Estimates for ideal, clean interfaces

tetragonal CuAu(001) on top of trigonal Ge<sub>2</sub>As<sub>2</sub>Te<sub>5</sub>(0001)
functional: ML-predicted r2SCAN+rVV10
remark: this method failed a lab check: work of separation
interface separation energy: 1.5 J/m^2

Fm-3m CaO(100) on R-3c NdAlO3(01-12)
functional: ML-predicted r2SCAN+rVV10
interface separation energy: 1 J/m^2

orthorhombic RuGa<sub>2</sub>(001) on top of cubic ZnSe(111)A
functional: ML-predicted r2SCAN+rVV10
interface separation energy: 1.05 J/m^2

Li(110) bonded to tetragonal zirconia-type HfO<sub>2</sub>(101)
functional: ML-predicted r2SCAN+rVV10
remark: this method failed a lab check: a work of adhesion's change between two substrates
work of interfacial separation per unit area: 1.36 J/m^2